Estimated by a model fitted to DFT

{"compound": "Hf1 O2", "space_group": "Pca21, #29", "system": "Ca(Hf)-Si(O) associate", "method": "ML-estimated HSE", "Eb (Fermi level in the middle of the gap, positive = bound) [eV]": 1.59}
{"compound": "alpha-Al2O3", "system": "Fe(Al)-Ta(Al) associate", "method": "ML-estimated HSE", "Eb (Fermi level at the conduction band minimum, positive = bound) [eV]": 0.07}
{"compound": "HfSiO4", "space_group": "I41/amd", "system": "Ge migration by the interstitial mechanism, zircon-type, charge -2", "method": "ML-estimated HSE", "migration barrier [eV]": 0.85}
{"compound": "4H-SiC", "system": "Hf(Si)-Sb(C) associate", "method": "surrogate HSE", "remark": "shallow levels aren't counted", "(1+/2+) CTL above the VBM [eV]": 0.22}
{"compound": "zinc-blende InP", "space_group": "F-43m", "system": "Cd on In's site next to Te on P's site", "method": "ML-HSE", "Eb (Cd(In)′ + Te(P)• -> (Cd(In)–Te(P))×, positive = bound) [eV]": 0.48}
{"compound": "Ga1 In1 O4 Zn1", "space_group": "P2/m, #10", "system": "Hf(Zn)-Zr(Ga) associate, compositionally ordered alloy", "method": "ML-HSE", "Eb (neutral pair from neutral constituents, positive = bound) [eV]": -0.4}
{"compound": "beta-Ga2O3", "space_group": "C2/m", "system": "Ca on Ga's site next to Sc on Ga's site", "method": "ML-estimated HSE", "remark": "shallow levels aren't counted", "(0/1+) CTL below the CBM [eV]": 3.68}
{"compound": "diamond-cubic Ge", "space_group": "Fd-3m", "system": "Sn on Ge's site next to interstitial N", "method": "estimated HSE", "Eb (Fermi level in the middle of the gap, positive = bound) [eV]": 0.2}
{"compound": "baddeleyite (ZrO2)", "system": "La(Zr)-Re(Zr) associate", "method": "estimated HSE", "remark": "shallow levels aren't counted", "(2-/1-) CTL above the VBM [eV]": 4.9}
{"compound": "α-quartz SiO2", "system": "Na(Si)-Cu(i) associate", "method": "surrogate HSE", "remark": "shallow levels aren't counted", "(0/1+) CTL above the VBM [eV]": 2.1}
{"compound": "CaF2", "space_group": "Fm-3m", "system": "Y on Ca's site next to interstitial O", "method": "ML-estimated HSE", "Eb (Fermi level in the middle of the gap, positive = bound) [eV]": 1.2}
{"compound": "CdTe", "space_group": "F-43m", "system": "Nb migration by the vacancy mechanism, zinc-blende, on Cd's site, paired with a vacancy of Cd, charge -2", "method": "estimated HSE", "migration barrier [eV]": 1.51}
{"compound": "MoS2", "space_group": "P63/mmc", "system": "H migration by the interstitial mechanism, bulk 2H, charge -1", "method": "estimated r²SCAN", "migration barrier [eV]": 0.72}
{"compound": "wurtzite AlN", "space_group": "P63mc", "system": "Cl on N's site next to Ti on Al's site", "method": "surrogate HSE", "Eb (Cl(N)× + Ti(Al)′ -> (Cl(N)–Ti(Al))′, positive = bound) [eV]": 1.07}
{"compound": "Mg1 O1", "system": "Sc(Mg)-H(i) associate", "method": "estimated HSE", "Eb (Fermi level at the conduction band minimum, positive = bound) [eV]": 0.86}
{"compound": "Si", "system": "Te(Si)-Cu(i) associate", "method": "ML-HSE", "remark": "shallow levels aren't counted", "(2+/3+) CTL above the VBM [eV]": 0.15}
{"compound": "c-In2O3", "system": "Te(O)-N(i) associate", "method": "ML-estimated HSE", "Eb (Te(O)× + N(i)• -> (Te(O)–N(i))•, positive = bound) [eV]": 0.22}
{"compound": "O1 Zn1", "system": "V(Zn)-mediated Cu(Zn) diffusion, -3 charge state", "method": "ML-predicted HSE", "migration barrier [eV]": 1.15}
{"compound": "N1 Ti1", "system": "V(N)-mediated Mn(N) diffusion", "method": "ML-estimated r²SCAN", "migration barrier [eV]": 4.24}
{"compound": "rutile TiO2", "space_group": "P42/mnm", "system": "Ga on Ti's site next to Re on Ti's site", "method": "estimated HSE", "remark": "shallow levels aren't counted", "(1+/2+) CTL above the VBM [eV]": 2.08}
{"compound": "wurtzite GaN", "space_group": "P63mc", "system": "Si on Ga's site next to a vacancy of N", "method": "ML-estimated HSE", "Eb (Fermi level at the conduction band minimum, positive = bound) [eV]": 0.29}
{"compound": "Rh", "system": "V(Rh)-mediated Pd(Rh) diffusion", "method": "ML-estimated r²SCAN", "migration barrier [eV]": 1.84}
{"compound": "Hf1 O4 Zr1", "space_group": "Pc, #7", "system": "Sc(Hf)-Na(i) associate, compositionally ordered alloy", "method": "ML-estimated HSE", "Eb (neutral pair from neutral constituents, positive = bound) [eV]": 5.06}
{"compound": "diamond (C)", "system": "Si(C)-Cr(i) associate", "method": "ML-predicted HSE", "remark": "shallow levels aren't counted", "(0/1+) CTL above the VBM [eV]": 3.65}
{"compound": "2H-WSe2", "system": "Be(W)-V(W) associate", "method": "estimated HSE", "remark": "shallow levels aren't counted", "(2-/1-) CTL above the VBM [eV]": 0.75}
{"compound": "B1 N1", "space_group": "F-43m, #216", "system": "F(i)-Li(i) associate", "method": "ML-estimated HSE", "Eb (neutral pair from neutral constituents, positive = bound) [eV]": 5.97}
{"compound": "α-quartz GeO2", "system": "Se(i) diffusion, neutral", "method": "estimated HSE", "migration barrier [eV]": 0.96}